Neither calculated nor measured, every value below is a machine-learned model's estimate of what the named method would find. Some random noise has been added.

The predicted complex binding energy for neutral pair from neutral constituents (isolated defects minus complex) for a defect pair of a vanadium substitutional on Zn and the Nb interstitial in wurtzite ZnO, using ML-hybrid DFT (HSE06), is 0.9 eV.
The binding energy (positive if they attract) (between neutral defects) for Ni replacing Ga complexed with interstitial Hf (Ni_Ga–Hf_i) in zinc blende gallium monoarsenide (No. 216), according to ML-hybrid DFT (HSE06), is 2.2 eV.
The ML-hybrid DFT (HSE06) functional places the binding energy Eb (energy released on pairing) for neutral defects for a vacancy of Al next to Cr on Al's site in wurtzite AlN (P63mc) at 2.2 eV.
The table lists the ML-hybrid DFT (HSE06) binding energy of the complex (energy released on pairing) for neutral pair from neutral constituents for the Ni$_{i}$-S$_{i}$ associate in rhombohedral lanthanum aluminate as 3.65 eV.
With exchange and correlation described by ML-DFT (r2SCAN), the interface segregation energy (referenced to the dopant inside the semiconductor, negative if the best interface site attracts it) for substitutional phosphorus at the interface that Ge(001) forms with Rh (remark: an idealized interface) is about -1.38 eV.
For the binding energy (neutral defects, positive if bound) for a B(Ge)-Al(i) pair in α-Ge, the ML-hybrid DFT (HSE06) value is 1.2 eV.
For the complex formed when an extra zinc atom between lattice sites joins a monovacancy with two Be substituted in its first shell in diamond cubic Si (#227) (remark: all defects neutral), the incremental interstitial binding energy at the ML-hybrid DFT (HSE06) level of theory is 4.0 eV.
Q: What is the ML-DFT (r2SCAN) dopant segregation energy (best interface site relative to the semiconductor interior, negative if the interface is preferred) for tellurium substituting for Si sitting between the VIr (relaxed from COD 2310206) film and the Si(001) surface (remark: an idealized interface)? A: -1.4 eV.
Going by ML-hybrid DFT (HSE06), the pair binding energy for the hydrogen adatom adjacent to one chromium atom adsorbed on the sheet in 1L-MoSe₂ (remark: all defects neutral) should be 1.00 eV.
